compound  symmetry  method  unscreened plasma energy (minimum over polarisation directions) [eV]
Au$_2$Ni$_2$Hf$_4$Lu  Pmc2$_1$, no. 26  ML-r²SCAN  1.65
Au$_9$Ag$_3$La$_4$Ca$_8$Ba$_6$  Cccm, no. 66  ML-r²SCAN  1.55
Al$_2$PtY$_2$  Cmmm, no. 65  ML-r²SCAN  2.88
PdMg$_{11}$Y  C2/m, no. 12  ML-r²SCAN  4.31